# A fitted model's guesses for possibly hypothetical materials

crystal, symmetry, system, method, remark, result
Sr3Al7InGaSb11, Cmce, -, ML-r²SCAN+rVV10, -, predicted energy gap 0.46 eV
Pm-3m SrTiO3(100) on Pnma CaSc2O4(100), -, -, ML-r²SCAN+rVV10 with HSE06 band edges, -, VBO (SrTiO3 relative to CaSc2O4) -0.01 eV
Rh, Fm-3m, dilute Zr solute, ML-DFT-r2SCAN, -, enthalpy of dissolution of the solute from its elemental form -2.34 eV
"a-Co-B-Ti (21 at.% B and 14 at.% Ti, balance Co)", -, -, ML-DFT-r2SCAN, a learned potential made the glass, formation energy relative to the pure elements -0.11 eV per atom
orthorhombic Sc2Se3(001)/rhombohedral RbLaSe2(10-14) stack, -, -, ML-r²SCAN+rVV10 with HSE06 band edges, -, VBO (Sc2Se3 relative to RbLaSe2) 0.59 eV
"melt-quenched amorphous Te-Se-Ge-Ga (34 at.% Se, 13 at.% Ge and 9 at.% Ga, balance Te)", -, -, an ML model of a learned potential, -, mass density ρ_m 4.93 g/cm³
Ca2YGa3HfSi2S14, No. 5, -, ML-DFT-HSE06, -, clamped-ion dielectric permittivity ε(∞) 5.31
CsCl-type ThTe(111) contact on monoclinic In2Ge2O7(010), -, -, ML-r²SCAN+rVV10 with HSE06 band edges, this method failed a lab check, n-type Schottky barrier -0.17 eV
Sr2PrGaS5, Cmc21, -, ML-r²SCAN+rVV10, 4f levels left out, predicted energy gap 2.02 eV
Al(Ca) alloy at 800 K, -, -, ML-DFT-r2SCAN, -, free energy of solute segregation to grain boundaries -1.06 eV
body-centered cubic Nb, -, dilute Te impurity, ML-DFT-r2SCAN, -, enthalpy of dissolution of the solute from its elemental form -0.65 eV
AuGaTe2, I-42m, -, ML-DFT-r2SCAN, -, static ε_r 11.9
"Immm RbO(001) on P4/nmm LaOBr(001), fit 2", -, -, ML-r²SCAN+rVV10 with HSE06 band edges, -, VBO (RbO relative to LaOBr) 3.89 eV
SrSmSi2S2N3, No. 2, S_i, ML-DFT-HSE06, further charges may be stable; 4f levels left out, (+1/0) defect level above the top of the valence band 0.82 eV
Ca2Zn3Ir2, P63/m, -, ML-DFT-r2SCAN, -, bare plasma frequency ω_pl 3.33 eV
WC-type MoP(10-10) contact on cubic Ar(111), -, -, ML-r²SCAN+rVV10 with HSE06 band edges, this method failed a lab check, n-type Schottky barrier 4.65 eV
amorphous Ge84Zn13Si3 oxide, -, -, ML-r²SCAN+rVV10, a learned potential made the glass, formation energy relative to the pure elements -1.73 eV per atom
CdSiAs2, No. 122, "Y_Cd, growth conditions giving the lowest defect formation energy", ML-r²SCAN with HSE06 band edges, further charges may be stable, formation energy ΔE_f with the Fermi level at the center of the bandgap 1.77 eV
"melt-quenched amorphous Se-As-In (37 at.% As and 8 at.% In, balance Se)", -, -, ML-DFT-r2SCAN, a learned potential made the glass, static k value 13.9
Ga4TiO8, C2/m, -, ML-r²SCANh, without LO-TO splitting, highest optical phonon frequency at Γ 813 1/cm
melt-quenched amorphous Si40.8B1.7O4N53.5, -, -, ML-r²SCAN+rVV10, a learned potential made the glass, modulus of elasticity 251 GPa
In0.25Ga0.75As0.6875P0.3125/In0.875Ga0.125P on GaAs(001), -, -, ML-HSE06 + spin-orbit coupling, this method failed a lab check, VBO (In0.25Ga0.75As0.6875P0.3125 relative to In0.875Ga0.125P) 0.26 eV
"melt-quenched amorphous Ge-Te-Sb (22 at.% Te and 18 at.% Sb, balance Ge)", -, -, ML-r²SCAN+rVV10, a learned potential made the glass, formation energy relative to the pure elements 0.14 eV per atom
"fluorite-type HgF2(111)/orthorhombic SrZnO2(001) stack, coincidence cell 2", -, -, ML-r²SCAN+rVV10 with HSE06 band edges, -, VBO (HgF2 relative to SrZnO2) -1.55 eV